| formula | space group | theory | static ε_r |
|---|---|---|---|
| Co5V2As2S8O8 | P3 | ML-r2SCAN+U and PBEsol+U | 9.7 |